## PrRhSn (P-62m), (21-31) surface
ML-DFT (r2SCAN) results
surface energy: 1.16 J/m2

## Hf2ZrN2 (R-3m, No. 166), (01-15) face
ML-DFT (r2SCAN) results
surface energy: 1.68 J/m2